Si0.6Sn0.4BiTe3 (R-3): ML-estimated band gap = 0.18 eV
% BaS4Tb2 (Pnma): ML-estimated band gap = 2.27 eV